| crystal | space group | case | theory | frequency ω at which the normalized cumulative κL reaches 90% [cm^-1] |
|---|---|---|---|---|
| RhAuF6 | P-1 | at 300 K | ML-r2SCAN+U+rVV10 | 141 |
| Bi2GeSe5 | P4_12_12, #92 | absolute temperature 300 K | ML-DFT (r2SCAN) | 70.1 |
| BGaS3 | C222, #21 | absolute temperature 300 K | ML-r2SCAN+rVV10 | 132 |
| LiCuIn2S4 | I-4 | at 300 K | ML-r2SCAN+rVV10 | 65.3 |
| Ag3As2Mg9S12Sb2 | R3, #146 | absolute temperature 300 K | ML-r2SCAN+rVV10 | 121 |
| BGeO5P | P1, #1 | absolute temperature 300 K | ML-DFT (r2SCAN) | 270 |
| Nd3AlSe6 | Cmc21 | at 300 K | ML-DFT (r2SCAN) | 81 |
| Na2CdPtS4 | I-42m | at 300 K | ML-DFT (r2SCAN) | 128 |
| Ho2KNbO6 | C2/m, #12 | absolute temperature 300 K | ML-DFT (r2SCAN) | 154 |
| HgS3Sr2 | Pnma, #62 | absolute temperature 300 K | ML-r2SCAN+rVV10 | 118 |
| Ca6O11SnY2 | P2_12_12_1, #19 | absolute temperature 300 K | ML-DFT (r2SCAN) | 170 |
| HfSSeTeTl2 | C2/m, #12 | absolute temperature 300 K | ML-DFT (r2SCAN) | 125 |